# Properties predicted by machine learning for known or invented materials

crystal; symmetry; system; method; remark; result
Ga₂GeTe₃; R3m, #160; -; ML-r2SCAN; -; mean electron mass 0.31 m_e
Mn₃Au intermetallic; I4̄2m, #121; gold–manganese anti-site defect pair, charge: 0; ML-r2SCAN; -; energy to exchange two nearby atoms 0.27 eV
vanadium silicide (V₅Si₃); I4/mcm, #140; silicon–vanadium anti-site defect pair, charge: 0; ML-r2SCAN; -; energy to exchange two nearby atoms 2.94 eV
Ba3CuO4; R-3c; (0001) surface, from the bulk band edges; ML-r2SCAN; -; ionization energy 2.79 eV
TiCr5C4; C2/m; (100) surface; ML-RPBE; -; adsorption energy of H by RPBE -0.70 eV
amorphous Si57Al43 oxide; -; -; ML-r2SCAN+rVV10; a learned potential made the glass; formation energy -3.03 eV/atom
aluminum arsenide/In₀.₅₆₂₅Al₀.₂₅Ga₀.₁₈₇₅As₀.₈₁₂₅P₀.₁₈₇₅, coherently strained to (001)-oriented GaAs; -; -; ML-HSE06 + spin-orbit coupling; this method failed a lab check; electron barrier from the first layer into the second -0.21 eV
monolayer arsenene on an iridium oxide (110) electrode; -; -; ML-r2SCAN+rVV10; -; unrelaxed work of separation 2.10 J/m²